A fitted model's guesses (not simulated directly).

ML-r2SCAN meta-GGA run on Mg₄In₁₅Sn (P4/mmm, #123) finished: lowest principal unscreened plasma frequency = 6.74 eV